Estimates for ideal, clean interfaces

| Crystal | Theory | Remark | Work per unit area to separate the interface into two free surfaces [J m-2] |
|---|---|---|---|
| hexagonal Be (0001) on top of orthorhombic LaYO₃ (110) | ML-estimated r2SCAN+rVV10 | this method failed a lab check: work of separation | 1.3 |
| tetragonal TiAl (110) on top of rhombohedral KYS₂ (0001) | ML-estimated r2SCAN+rVV10 | this method failed a lab check: work of separation | 0.27 |
| body-centered cubic V (100) on top of tetragonal V₈N (110) | ML-estimated r2SCAN+rVV10 | - | 5.25 |
| tetragonal Mo₂B (001) on top of B1 LiF (100) | ML-estimated r2SCAN+rVV10 | this method failed a lab check: work of separation | 0.71 |